Estimates, from a fitted model

# ML-estimated volume per atom [Å^3]; ML-estimated Debye θ [K]; ML-estimated heat of formation [eV atom⁻¹]
CrCs2F5H8Se4 17.5 175 -1.3
YbFe10Pt2 13.7 319 -0.15
CaCo2P6H4O14 12.5 393 -1.9
Ba2CaSbO6 14.9 435 -2.8
RbMnI2H3CO10 13.3 258 -1.1
Ag2SrS2O8 13.3 282 -1.7
Ce2Ge5Ni3 17.4 318 -0.70
SrZnSn 28 262 -0.52
NaBC2N4 (space group Pbcn) 12.3 400 -0.35
BiP 26 184 -0.02
CaHo2Bi6O13 15.7 277 -2.0
NbB3H5NCl5 (space group Pna21) 16.6 216 -0.8
Zr2IrS 18.2 277 -1.3
Mo2SeO6 14.4 288 -1.7
SbMgGa 24 231 -0.25
KVMoO6 15.0 314 -2.2
La3GdBr3 32 176 -1.5
Cd2Co12Sb7 15.8 312 -0.11
LiFeMoAgO4 11.8 352 -1.6
Cs2CdGe2S6 29 178 -0.9
Nb8.6Al0.4As7Pd 17.0 374 -0.64
MnRu2O6 10.2 555 -1.3
ZrAgN6O2 14.8 260 -0.41
Na2EuCdAl2 26 241 -0.21
CsC21H18 10.7 243 0.03
As2BPr (space group P-1) 19.7 320 -0.76
MgZn3 16.2 336 -0.10
RbCuH12Se3C4 12.9 214 -0.15
Mn6Rh16P7 13.5 324 -0.65
Ag15Tl9F2NO2 20 129 -0.21
Lu2MnSe4 26 205 -1.7
ScFePb3O6 14.9 274 -1.9